Estimates for ideal, clean interfaces

## I4/mmm MoSi2(001) on Pm-3m CsCl(100)
surrogate r2SCAN+rVV10 results
remark: this method failed a lab check: work of separation
work of separation per unit area: 0.5 J/m2

## TmIn3(100) grown on Ta4AlC3(0001)
surrogate r2SCAN+rVV10 results
work of separation per unit area: 3.3 J/m2

## NbIr(110) grown on WB(112)
surrogate r2SCAN+rVV10 results
work of separation per unit area: 5.1 J/m2

## Al(001) on SiO2(0001) (quartz structure)
surrogate r2SCAN+rVV10 results
remark: this method failed a lab check: a work of adhesion's change between two substrates
interface separation energy: 0.2 J/m2

## Ta2AlC(0001) grown on Nb3Sn(100)
surrogate r2SCAN+rVV10 results
work of separation per unit area: 4.6 J/m2

## Pm-3m Sr3SnO(110) on P63/mmc Cr2AlC(10-10)
surrogate r2SCAN+rVV10 results
work of separation per unit area: 1.4 J/m2

## Ta(100) grown on VRh3(111)
surrogate r2SCAN+rVV10 results
work of separation per unit area: 5 J/m2

## Mg(10-11) grown on Ni(110)
surrogate r2SCAN+rVV10 results
work of separation per unit area: 3.2 J/m2

## Al(111) grown on HgIn(11-20)
surrogate r2SCAN+rVV10 results
work of separation per unit area: 1.2 J/m2

## Sb2Te2Se(0001) grown on Cd2GeAs4(100)
surrogate r2SCAN+rVV10 results
work of separation per unit area: 0.4 J/m2

## K3AuO(110) grown on t-ZrO2(100)
surrogate r2SCAN+rVV10 results
work of separation per unit area: 1.3 J/m2

## P4/mcc NbTe4(100) on Im-3m Nb(110)
surrogate r2SCAN+rVV10 results
work of separation per unit area: 2 J/m2

## Fe3Al(110) grown on ZnGa2O4(110)
surrogate r2SCAN+rVV10 results
remark: this method failed a lab check: work of separation
work of separation per unit area: 2.5 J/m2

## LaZn(110) grown on Ir(110)
surrogate r2SCAN+rVV10 results
work of separation per unit area: 4.5 J/m2

## F-43m GaSb(110) on R-3m NaRhO2(10-14)
surrogate r2SCAN+rVV10 results
work of separation per unit area: 1.2 J/m2

## NbAu2(10-10) grown on ThS2(001)
surrogate r2SCAN+rVV10 results
remark: this method failed a lab check: work of separation
work of separation per unit area: 2.2 J/m2